AgSbTeS in R3m by ML-DFT (r2SCAN) -> atomisation energy per atom 2.77 eV per atom